The numbers that follow are not calculations or measurements: all are machine-learned estimates of what the specified method would give. Some random noise has been added.

The ML-predicted HSE06 prediction for the binding energy (energy released when two neutral defects form a neutral pair) of an extra vanadium atom between lattice sites as a nearest neighbour of substitutional Sb on the N site in wurtzite GaN is 1.2 eV.
Modelling Li at an interstitial site taken up by a single Al vacancy in rhombohedral LaAlO3 with ML-predicted HSE06, one finds that the pairing energy (isolated neutral defects minus neutral pair, positive if bound) is 7.4 eV.
The ML-predicted r2SCAN+rVV10 relaxed separation work for litharge-type PbO(001) covered first with an amount of H equivalent to 2/3 ML and then with Pt3Sn(111) (remark: this method failed a lab check: a work of adhesion's change between two substrates) is about 0.5 J/m².
Using ML-predicted r2SCAN+rVV10, we find that the work of separation for an overlayer of Au(111) on Si-ended X1 oxyorthosilicate-type La2SiO5(010) with Zr at 3/4 monolayer coverage at the buried interface (remark: this method failed a lab check: a work of adhesion's change between two substrates) is 1.67 J/m2.
The ML-predicted HSE06 number for the cluster binding energy (isolated neutral vacancy and dopants minus the neutral cluster) of a single Ga3PV defect in Si is 5.63 eV.
The table lists the ML-predicted r2SCAN solute segregation energy (energy with the dopant at its preferred interface site less that with it in the semiconductor) for Sb on Si(110) with an extra Pt atom between lattice sites at the interface (remark: an idealized interface) as -1.2 eV.
ML-predicted HSE06 puts the sequential binding energy (energy with which the preformed neutral cluster holds one further neutral interstitial) for the defect in germanium made by adding an extra Cl atom between lattice sites to a monovacancy with three Bi substituted in its first shell at 1.8 eV.
In the case of a vacancy left by a missing Si atom paired with a single Ba atom replacing Ge at nearest-neighbour distance in SiGe, ordered as zinc blende (the real alloy is random), the binding energy (energy released when two neutral defects form a neutral pair) from ML-predicted HSE06 is about 3.15 eV.
[ML-predicted r2SCAN+rVV10] The relaxed adhesion energy (work per area to split the interface, minimized over which surface keeps the impurity) for Al(111)/Nb-ended NbB2(0001) (aluminium diboride structure) with 0.33 ML of Cr between film and substrate (remark: this method has passed no lab check, and failed one on pairs that react) is 4.2 J/m2.
For NiAl(110) on K-ended cubic perovskite-type KMgF3(001) with Ti at a coverage of 3/4 ML between them (remark: not checked against measurements), the separation energy per unit area (after relaxation, impurity kept on the side that minimizes the energy) at the ML-predicted r2SCAN level of theory is 0.4 J/m².
The entry for Au at an interstitial site with Bi substituting for S as its nearest neighbour in bulk 2H-WS2 records the ML-predicted HSE06 neutral-pair binding energy as 0.3 eV.
If you need the neutral-pair binding energy (positive when the pair is more stable than its separate neutral parts) for the 1NN complex of interstitial Cr with interstitial Fe in ZnSe, ML-predicted HSE06 gives 2.0 eV.
Property: defect binding energy (pair and separate parts all uncharged, positive means bound); system: a defect pair in Ge with an extra Nb atom between lattice sites next to a single Nb interstitial; ML-predicted HSE06 value: 1.68 eV.
Question: For one S atom in place of a host Ge atom where TaNi2Ga meets Ge(001) (remark: an idealized interface), what is the dopant segregation energy in ML-predicted r2SCAN? Answer: -1.5 eV.
The ML-predicted HSE06 result for the defect-defect binding energy of a single Al atom replacing B directly beside the As vacancy in BAs (F-43m) (remark: all defects neutral) is about 2.6 eV.
Going by ML-predicted r2SCAN, the segregation energy (energy change on moving the dopant from inside the semiconductor to its most stable interface site) for In on the Si sublattice sitting between the NiAs2 (relaxed from COD 9012572) film and the Si(001) surface (remark: an idealized interface) should be -1.18 eV.
